Estimates for ideal, clean interfaces

At the ML-predicted r2SCAN+rVV10 level, the rhombohedral NaNO3(10-11)/rock-salt KF(100) interface shows an ideal work of separation of 0.33 J/m^2.

According to ML-predicted r2SCAN+rVV10, the cubic TmAu(110)/rhombohedral Ni3S2(01-12) interface has an ideal work of separation of 2.9 J/m^2.

According to ML-predicted r2SCAN+rVV10, the hexagonal Be(0001)/L12 HfIr3(111) interface has an ideal work of separation of 4.68 J/m^2.

According to ML-predicted r2SCAN+rVV10, the hexagonal Tm(0001)/orthorhombic V6Si5(011) interface has an ideal work of separation of 3.4 J/m^2.

According to ML-predicted r2SCAN+rVV10, Pm-3m FeNi3(110) on Pm-3m PbTiO3(110) (remark: this method failed a lab check: work of separation) has an ideal work of separation of 1.88 J/m^2.

At the ML-predicted r2SCAN+rVV10 level, the tetragonal TeO2(100)/cubic Li2Te(111) interface shows an ideal work of separation of 1.12 J/m^2.

At the ML-predicted r2SCAN+rVV10 level, Fd-3m LuRh2(100) on I4/mmm Y2BiO2(001) shows an ideal work of separation of 2.97 J/m^2.

At the ML-predicted r2SCAN+rVV10 level, the tetragonal CoPt(001)/rhombohedral LaCuO3(10-14) interface shows an ideal work of separation of 3.41 J/m^2.

According to ML-predicted r2SCAN+rVV10, I4/mmm Gd2BiO2(101) on Pnma PbCl2(101) (remark: this method failed a lab check: work of separation) has an ideal work of separation of 1.04 J/m^2.

According to ML-predicted r2SCAN+rVV10, the L12 Ni3Si(110)/rhombohedral Ba2BiSbO6(11-20) interface (remark: this method failed a lab check: work of separation) has an ideal work of separation of 2.07 J/m^2.

According to ML-predicted r2SCAN+rVV10, the spinel Mg2GeO4(111)/trigonal BaZnO2(0001) interface has an ideal work of separation of 2.09 J/m^2.

At the ML-predicted r2SCAN+rVV10 level, the hexagonal NiSb(10-10)/cubic Rb2Te(111) interface (remark: this method failed a lab check: work of separation) shows an ideal work of separation of 0.39 J/m^2.

According to ML-predicted r2SCAN+rVV10, the cubic PdCu3(100)/α-Bi2Ti4O11(100) interface (remark: this method failed a lab check: work of separation) has an ideal work of separation of 0.69 J/m^2.

At the ML-predicted r2SCAN+rVV10 level, the rutile IrO2(110)/orthorhombic Ba2PdF6(100) interface (remark: this method failed a lab check: work of separation) shows an ideal work of separation of 2.2 J/m^2.

At the ML-predicted r2SCAN+rVV10 level, P4/mbm YB4(001) on Fm-3m HfN(100) shows an ideal work of separation of 3.02 J/m^2.

At the ML-predicted r2SCAN+rVV10 level, the anti-ThCr2Si2-type Gd2BiO2(001)/cubic LaNi2(100) interface shows an ideal work of separation of 2.44 J/m^2.